Approximate values from a learned model (not first-principles results):

orthorhombic CaWMoO9P2 (Pnma, no. 62); ML-r2SCAN+U; hole DOS mass mdh: 5 m0
monoclinic WKRbS4 (P21/m, no. 11); ML-r2SCAN+rVV10; hole DOS mass mdh: 2.9 m0
triclinic NpCeSr2K4Te8 (P1, no. 1); ML-r2SCAN+rVV10; hole DOS mass mdh: 7 m0
monoclinic AlLi3F6 (C2/m, no. 12); ML-r²SCAN; hole DOS mass mdh: 12 m0